# Estimates from a network trained on simulations for known or invented materials

With ML-r2SCAN, we obtain for TaRuZnPt in Pmmm a plasma frequency of 5.0 eV. With ML-r2SCAN, we obtain for Hf2ZrNi2Pt2Sn4 in Pm a plasma frequency of 2.1 eV.